Surrogate-model predictions

Fm-3m TiC(100) on P4/mmm TaRu(110)
functional: ML-predicted r²SCAN+rVV10
ideal work of separation: 3.79 J m-2

tetragonal TaRu(101) grown on orthorhombic Mo₂C(111)
functional: ML-predicted r²SCAN+rVV10
ideal work of separation: 4.53 J m-2